Estimates for ideal, clean interfaces

Within ML-predicted r²SCAN+rVV10, cubic LaSe(100) deposited on tetragonal CdSiAs2(101) (remark: this method failed a lab check: work of separation) is found to have an interfacial work of separation of 0.97 J m-2.
P-3m1 PtTe2(0001) on Pm-3m YPt3(100) was studied in ML-predicted r²SCAN+rVV10, where its interfacial work of separation equals 1.99 J m-2.
Within ML-predicted r²SCAN+rVV10, the V(110)/corundum-structured Ga2O3(0001) interface (remark: this method failed a lab check: a work of adhesion's change between two substrates) is found to have an interfacial work of separation of 2.47 J m-2.
Within ML-predicted r²SCAN+rVV10, Cmcm TaB(010) on Fm-3m NiSi2(110) is found to have an interfacial work of separation of 4.19 J m-2.